Estimated by a model fitted to DFT

Within ML-predicted r²SCAN+rVV10, a LaCuO₃(101̄4) (R3̄c)/V₃S(100) (I4̄2m) stack is found to have a separation work of 4.53 J m⁻². Within ML-predicted r²SCAN+rVV10, an Al(110) (Fm3̄m)/CdGeAs₂(100) (I4̄2d) stack (remark: this method failed a lab check: work of separation) is found to have a separation work of 1.15 J m⁻². Within ML-predicted r²SCAN+rVV10, a Hf₃Te₂(001) (I4/mmm)/CdS(100) (F4̄3m) stack (remark: this method failed a lab check: work of separation) is found to have a separation work of 0.32 J m⁻². a RuO₂(101) (P4₂/mnm)/TaB₂(0001) (P6/mmm) stack was studied in ML-predicted r²SCAN+rVV10, where its separation work equals 5.01 J m⁻². Within ML-predicted r²SCAN+rVV10, a NbGe₂(101̄0) (P6₂22)/YCo₅(101̄0) (P6/mmm) stack is found to have a separation work of 4.05 J m⁻². a ZrSi₂(010) (Cmcm)/Sb₂Te₃(0001) (R3̄m) stack was studied in ML-predicted r²SCAN+rVV10 (remark: this method failed a lab check: work of separation), where its separation work equals 1.81 J m⁻². Within ML-predicted r²SCAN+rVV10, a Fe₂B(001) (I4/mcm)/VIr₃(100) (Pm3̄m) stack is found to have a separation work of 5.74 J m⁻². a K₂S(110) (Fm3̄m)/CaGeN₂(110) (I4̄2d) stack was studied in ML-predicted r²SCAN+rVV10, where its separation work equals 0.61 J m⁻². a Pt₂Si(101) (I4/mmm)/TaN(101̄0) (P6̄m2) stack was studied in ML-predicted r²SCAN+rVV10, where its separation work equals 1.37 J m⁻². a SrSn(111) (Cmcm)/NbP(001) (I4₁md) stack was studied in ML-predicted r²SCAN+rVV10, where its separation work equals 2.59 J m⁻². Within ML-predicted r²SCAN+rVV10, a RbLaO₂(101̄4) (R3̄m)/Ca₂Sn(001) (Pnma) stack is found to have a separation work of 0.67 J m⁻². Ag(111) on Sr-ended SrSnO3(010) (orthorhombic perovskite structure) was studied in ML-predicted r²SCAN+rVV10 (remark: this method failed a lab check: a work of adhesion's change between two substrates), where its ideal work of separation (W_sep) equals 0.68 J m⁻². Within ML-predicted r²SCAN+rVV10, a MnF₂(100) (P4₂/mnm)/SiO₂(101̄1) (P3₂21) stack is found to have a separation work of 1.76 J m⁻². Within ML-predicted r²SCAN+rVV10, a film of La(111) on Y₂Si₂O₇(110) (remark: this method failed a lab check: a work of adhesion's change between two substrates) is found to have an ideal work of separation (W_sep) of 1.23 J m⁻². a film of Ti(0001) on HfC(110) was studied in ML-predicted r²SCAN+rVV10 (remark: this method has passed no lab check, and failed one on pairs that react), where its ideal work of separation (W_sep) equals 5.21 J m⁻². Within ML-predicted r²SCAN+rVV10, a GaP(110) (F4̄3m)/MgF₂(110) (P4₂/mnm) stack is found to have a separation work of 0.38 J m⁻². a NbGe₂(101̄0) (P6₂22)/MgI₂(011̄1) (P3̄m1) stack was studied in ML-predicted r²SCAN+rVV10 (remark: this method failed a lab check: work of separation), where its separation work equals 0.92 J m⁻². Within ML-predicted r²SCAN+rVV10, Pm-3n V3Sb(100) on Fm-3m Tl2PtCl6(100) (remark: this method failed a lab check: work of separation) is found to have a separation work of 1.68 J m⁻². a Cu(100) (Fm3̄m)/Ti₅Se₄(110) (I4/m) stack was studied in ML-predicted r²SCAN+rVV10, where its separation work equals 1.54 J m⁻². a Cu₃Sn(100) (Pmmn)/Ge₄As₂Te₇(0001) (R3̄m) stack was studied in ML-predicted r²SCAN+rVV10 (remark: this method failed a lab check: work of separation), where its separation work equals 0.68 J m⁻². R-3c Al2O3(0001) on F-43m InSb(111)B was studied in ML-predicted r²SCAN+rVV10, where its separation work equals 1.16 J m⁻². Within ML-predicted r²SCAN+rVV10, an YZn(100) (Pm3̄m)/Be(101̄0) (P6₃/mmc) stack is found to have a separation work of 3.37 J m⁻². a Pd(100) (Fm3̄m)/Re(101̄1) (P6₃/mmc) stack was studied in ML-predicted r²SCAN+rVV10, where its separation work equals 5.09 J m⁻². Within ML-predicted r²SCAN+rVV10, Pm-3m FeNi3(110) on P-1 Mg2V2O7(010) (remark: this method failed a lab check: work of separation) is found to have a separation work of 1.64 J m⁻².